# Properties predicted by machine learning (not simulated directly)

Within ML-r2SCAN+U, Ba6InCr(BO3)6 (space group R-3) is found to have a predicted slope of Eg versus the natural logarithm of volume of -2.00 eV.
Within ML-DFT (r2SCAN), Sr3Mo2O9 (space group P-1) is found to have a predicted slope of Eg versus the natural logarithm of volume of 0.84 eV.
Within ML-r2SCAN+rVV10, Bi6GeSe10 (space group R-3m) is found to have a predicted slope of Eg versus the natural logarithm of volume of 4.42 eV.
Within ML-DFT (r2SCAN), ZnAuF5 (space group P-1) is found to have a predicted slope of Eg versus the natural logarithm of volume of 0.38 eV.